Estimates, from a fitted model

For each compound: ML-estimated band gap [electron-volts]; ML-estimated Debye temperature [kelvins]; ML-estimated thermal conductivity k [W/(cm K)]; ML-estimated static dielectric constant
Cu4Gd4K2O9, 2.91 314 0.020 14.1
Ca0.05Ni1.95Mo3O8, 1.68 434 0.055 11.4
R-3m CsInSi2S6, 3.04 222 0.009 9.1
GaCsO2 (Fd-3m, cubic), 4.91 299 0.031 10.3
CuGe0.99Si0.01O3, 3.54 355 0.08 7.0
GdBa2S6, 2.48 237 0.014 12.8
Cu0.88Cs0.1Ga0.97In0.03Te2, 1.23 212 0.030 12.3
CdSe0.92Te0.08 (P6_3mc, hexagonal), 1.65 181 0.031 10.0